Estimates, from a fitted model

Columns: ML-estimated lattice constant a [ångströms]; ML-estimated formation enthalpy [eV/atom]; ML-estimated thermal conductivity [W/(m K)]
Fm-3m Mg7La21Fe8C12: 10.74 -0.29 1.63
I41/a LiMnSe4: 7.37 -0.67 1.47
Ge0.98S0.8Te0.2Zr0.005 (R3m, No. 160): 4.174 -0.30 0.85
Ce3V0.8721Mo0.0969S6 (P6322, No. 182): 9.33 -2.10 1.15
I4/mmm Sr3Ti1.68Fe0.32O6.75: 3.851 -3.28 2.38
YbMn2In (Fm-3m, No. 225): 6.40 -0.23 5.3
selenium(VI) fluoride (Im-3m, No. 229): 6.41 -1.59 1.47
RbYbTe2 (R-3m, No. 166): 4.495 -1.50 1.19